EuIrSi3 [I4mm, No. 107] by ML-DFT-r2SCAN -> resistivity–mean free path product (ρλ) 22.6 ×10⁻¹⁶ Ω m²
Mn8Nb28CrPt27 [I4/mmm, No. 139] by ML-DFT-r2SCAN -> L* 81.1